Machine-learning estimates, not calculations

Cu2O in Pn-3m, mobile interstitial Ca in charge state +2, cuprite by ML-predicted r2SCAN -> rate-limiting migration barrier 0.35 eV
ZnS in F-43m, interstitial Ge atom [+4], zinc-blende by estimated HSE06 -> diffusion barrier 1.88 eV
C in Fd-3m, Ag migration by the interstitial mechanism, diamond-cubic, charge -1 by estimated r2SCAN -> migration barrier 5.17 eV
Al2O3, Cd_Al + V_Al complex [-3], θ-phase by estimated r2SCAN -> kinetic barrier to long-range diffusion 2.35 eV